In2Al3Sb5 (space group Pmn2_1, no. 31), (010) face by ML-RPBE => adsorption energy of N by RPBE 1.36 eV
Sc3AsSe3 (space group I4_132, no. 214) by ML-r2SCANh => static dielectric constant 21.2